Machine-learning estimates, not calculations

[estimated r²SCAN+rVV10] cubic Ir(110) deposited on orthorhombic Bi₂SiO₅(110) (remark: this method failed a lab check: work of separation): interface separation energy = 1.66 J/m²
[estimated r²SCAN+rVV10] interface between Cd(0001) and rock salt-structured TiC(001) (remark: this method has passed no lab check, and failed one on pairs that react): work of interfacial separation per unit area = 1.27 J/m²
[estimated r²SCAN+rVV10] hexagonal MoN(101̄0) deposited on cubic CoCr₂O₄(100) (remark: this method failed a lab check: work of separation): interface separation energy = 2.79 J/m²
[estimated r²SCAN+rVV10] monoclinic Pt₃Si(110) deposited on orthorhombic SrSn(001): interface separation energy = 2.14 J/m²
[estimated r²SCAN+rVV10] interface between Ni(001) and rock salt-structured CaO(001) (remark: this method failed a lab check: a work of adhesion's change between two substrates): work of interfacial separation per unit area = 1.25 J/m²
[estimated r²SCAN+rVV10] A15 Cr₃Si(110) deposited on hexagonal Nb₃Te₄(101̄0): interface separation energy = 3.01 J/m²
[estimated r²SCAN+rVV10] pyrite-type PdAs₂(110) deposited on tetragonal Ba₂Nb₅O₉(001): interface separation energy = 1.16 J/m²
[estimated r²SCAN+rVV10] hexagonal VP(101̄0) deposited on hexagonal ScB₂(101̄1): interface separation energy = 2.6 J/m²
[estimated r²SCAN+rVV10] P4/mmm CuAu(110) on P4/mbm YB4(110): interface separation energy = 3.17 J/m²
[estimated r²SCAN+rVV10] orthorhombic Pd₃S(001) deposited on rutile-type IrO₂(110): interface separation energy = 1.87 J/m²
[estimated r²SCAN+rVV10] orthorhombic PtGe(011) deposited on cubic Mo₃Ga(111): interface separation energy = 3.78 J/m²
[estimated r²SCAN+rVV10] Im-3m W(110) on I4/mmm TiGa3(101): interface separation energy = 3.94 J/m²
[estimated r²SCAN+rVV10] cubic FeRh(100) deposited on TaN(112̄0) [P6̄m2]: interface separation energy = 4.48 J/m²
[estimated r²SCAN+rVV10] monoclinic Ag₂SiS₃(001) deposited on tetragonal InGaSb₂(100) [zincblende (110)]: interface separation energy = 0.46 J/m²
[estimated r²SCAN+rVV10] hexagonal Ti₂GaC(0001) deposited on high-temperature BaSiO₃(001) (remark: this method failed a lab check: work of separation): interface separation energy = 1.09 J/m²
[estimated r²SCAN+rVV10] CsCl-type TiRe(110) deposited on hexagonal Hf₅Ge₃(101̄0): interface separation energy = 5.12 J/m²
[estimated r²SCAN+rVV10] interface between Al₃Sc(111) and rock salt-structured CaO(001) (remark: this method failed a lab check: a work of adhesion's change between two substrates): work of interfacial separation per unit area = 0.75 J/m²
[estimated r²SCAN+rVV10] interface between Pt(001) and W-terminated tungsten carbide-structured WC(0001) (remark: this method has passed no lab check, and failed one on pairs that react): work of interfacial separation per unit area = 6.02 J/m²
[estimated r²SCAN+rVV10] cubic YIr₂(110) deposited on orthorhombic BiVO₄(010) (remark: this method failed a lab check: work of separation): interface separation energy = 2.33 J/m²
[estimated r²SCAN+rVV10] hexagonal BaAgP(0001) deposited on rhombohedral Bi₂Te₂Se(0001): interface separation energy = 0.75 J/m²
[estimated r²SCAN+rVV10] hexagonal Pt₂B(0001) deposited on orthorhombic CaNb₂O₄(010) (remark: this method failed a lab check: work of separation): interface separation energy = 1.77 J/m²
[estimated r²SCAN+rVV10] I4/mmm Gd2BiO2(103) on Fm-3m Ag(100): interface separation energy = 1.13 J/m²
[estimated r²SCAN+rVV10] rhombohedral Ni₃S₂(213̄1) deposited on rhombohedral TlBiS₂(101̄4) (remark: this method failed a lab check: work of separation): interface separation energy = 0.8 J/m²
[estimated r²SCAN+rVV10] full-Heusler Co₂MnSn(111) deposited on hexagonal MoP(101̄1): interface separation energy = 4.34 J/m²
[estimated r²SCAN+rVV10] NaCl-type ThP(100) deposited on hexagonal Cd(0001): interface separation energy = 1.14 J/m²
[estimated r²SCAN+rVV10] fluorite-type PtIn₂(111) deposited on hexagonal WC(101̄1): interface separation energy = 2.69 J/m²
[estimated r²SCAN+rVV10] rhombohedral BiFeO₃(112̄0) deposited on mullite-type Bi₂Al₄O₉(010): interface separation energy = 0.83 J/m²
[estimated r²SCAN+rVV10] Fm-3m PtSn2(110) on Fm-3m Au(111): interface separation energy = 1.72 J/m²
[estimated r²SCAN+rVV10] body-centered cubic Li(110) deposited on inverse perovskite Ti₃InN(110): interface separation energy = 2.14 J/m²
[estimated r²SCAN+rVV10] orthorhombic HfSi₂(010) deposited on monoclinic NbAs₂(201̄): interface separation energy = 2.78 J/m²
[estimated r²SCAN+rVV10] cubic CaSe(100) deposited on orthorhombic perovskite BaTiO₃(100): interface separation energy = 1.57 J/m²
[estimated r²SCAN+rVV10] cubic HfO₂(111) deposited on hexagonal LiO(0001): interface separation energy = 0.73 J/m²